These calculated values have been blurred a little, so none is exact.

Approximate DFT-HSE06 predicts the conduction band offset E_c(Ge) − E_c(Si) for the interface of germanium grown on (110) silicon to be 0.11 eV.
The approximate DFT-r2SCAN functional places the conduction band offset E_c(Ge) − E_c(Si0.25Ge0.75) for the interface of Ge on Si0.25Ge0.75(001) (remark: the alloy is an ordered stand-in) at 0.2 eV.
Based on approximate DFT-HSE06, the conduction band offset E_c(In0.5Ga0.5P) − E_c(GaAs) for the interface of In0.5Ga0.5P on GaAs(001) is estimated at 0.12 eV.
In approximate DFT-r2SCAN, the conduction band offset E_c(Si) − E_c(Si0.75Ge0.25) associated with the interface of Si on Si0.75Ge0.25(001) (remark: the alloy is an ordered stand-in) is 0.03 eV.
The approximate DFT-r2SCAN functional places the conduction band offset E_c(Al0.25Ga0.75N) − E_c(GaN) for the Al0.25Ga0.75N-on-GaN(0001) heterointerface at about 0.23 eV.
